compound, space group, case, method, remark, result
AlCu₃O₆, #2, "O diffusion via vacancies, ion charge: -2, path: the easiest", ML-r²SCAN on a learned potential's paths, -, migration barrier 1.15 eV
Al₄As₄Sr₃, #164, -, ML-r2SCAN, -, plasma frequency 1.46 eV
HoNiSb₃, #65, (110) slab, ML-r2SCAN, -, work function 4.41 eV
BaMgO₆Te₂, #148, -, ML-r2SCAN, -, static dielectric constant 13.6
half-Heusler RuSbTa, -, Se_Sb, ML-DD-RSH-CAM, further charges may be stable, transition level above valence band (+1/0) 1.20 eV
cubic PrH₂(111) on tetragonal AgAlTe₂(110), -, -, ML-r²SCAN+rVV10, this method failed a lab check, work of separation 1.08 J/m²
In₂Si, #139, -, ML-r2SCAN, -, mean linear thermal expansion at 300 K 22.4 ppm/K
BaGaON, Pca21, K on Ba's site, ML-r²SCAN with HSE06 band edges, further charges may be stable, transition level above valence band (+1/0) 0.13 eV
SnZr₃, #221, (110) slab, ML-r2SCAN, -, work function 3.66 eV
ordered Mg₀.₇₅Cd₀.₂₅Te, #121, -, ML-GW (G0W0 from r²SCAN), -, estimated band gap 3.48 eV
GdGe₃₈NaS₃₂Se₈, #1, (010) slab, ML-RPBE, -, adsorption energy of H by RPBE 0.58 eV
Cu₈PrZn₄, #139, (001) slab, ML-r2SCAN, -, surface energy 1.37 J/m²
As₃Sc₂Zr, #12, -, ML-r2SCAN, -, formation energy -1.51 eV per atom
Bi₂Cl₉Rb₃, #167, "(11-20) slab, from the bulk band edges", ML-r²SCAN+rVV10, -, ionization energy 6.36 eV
CsIn4BiTe2Se6, P21/m, -, ML-r²SCAN+rVV10, -, electron effective mass 0.35 electron masses
"amorphous germanium-arsenic-selenium-sulfur (27 at.% Ge, 15 at.% As, 31 at.% Se and 27 at.% S)", -, -, ML-r²SCAN+rVV10, a learned potential made the glass, formation energy -0.16 eV/atom